Surrogate-model predictions

crystal & space group & system & method & remark & result \\
\hline
wurtzite AlN & P6_3mc & (K(i) + Hf(Al)) complex & ML-estimated HSE06 & - & binding energy Eb ((Hf(Al)–K(i))[+1] formed from Hf(Al)[0] + K(i)[+1], positive = bound) 0.42 eV \\
monoclinic ordered Hf0.5Zr0.5O2 & Pc & (V(Hf) + Mg(Hf)) complex, long-range-ordered alloy & surrogate HSE06 & - & binding energy Eb (Fermi energy at mid-gap, positive = bound) -0.9 eV \\
monoclinic HfO2 & P21/c & Be on Hf's site next to interstitial Ni & estimated HSE06 & - & binding energy Eb ((Be(Hf)–Ni(i))[+2] formed from Be(Hf)[0] + Ni(i)[+2], positive = bound) 2.26 eV \\
B4 ZnO & - & (Mg(Zn) + In(Zn)) complex & surrogate HSE06 & - & binding energy Eb ((In(Zn)–Mg(Zn))[+1] formed from In(Zn)[+1] + Mg(Zn)[0], positive = bound) -0.01 eV \\
wurtzite GaN & P6_3mc & (S(N) + Mn(Ga)) complex & ML-predicted HSE06 & - & binding energy Eb ((Mn(Ga)–S(N))[0] formed from Mn(Ga)[−1] + S(N)[+1], positive = bound) 0.85 eV \\
YF3 & Pnma & Ta migration by the interstitial mechanism, orthorhombic, charge +2 & surrogate r2SCAN & - & migration barrier 1.64 eV \\
zincblende GaAs & - & (Y(Ga) + Si(Ga)) complex & ML-estimated HSE06 & - & binding energy Eb (Fermi energy at the conduction band edge, positive = bound) 0.08 eV \\
ceria (CeO2) & - & (Fe(i) + Cu(i)) complex & surrogate HSE06 & shallow levels aren't counted & ε(+3/+4) − Ev 1.48 eV \\
alpha-quartz SiO2 & P3221 & Ge on Si's site next to P on Si's site & estimated HSE06 & - & binding energy Eb ((Ge(Si)–P(Si))[−1] formed from Ge(Si)[0] + P(Si)[−1], positive = bound) 1.11 eV \\
C & Fd-3m & O on C's site next to Pt on C's site & ML-predicted HSE06 & - & binding energy Eb ((O(C)–Pt(C))[+1] formed from O(C)[+1] + Pt(C)[0], positive = bound) 3.84 eV \\
zinc-blende GaSb & F-43m & S on Sb's site next to W on Ga's site & ML-HSE06 & shallow levels aren't counted & ε(+1/+2) − Ev 0.24 eV \\
4H-SiC & - & (H(i) + Ge(C)) complex & surrogate HSE06 & - & binding energy Eb ((Ge(C)–H(i))[+1] formed from Ge(C)[0] + H(i)[+1], positive = bound) 0.37 eV \\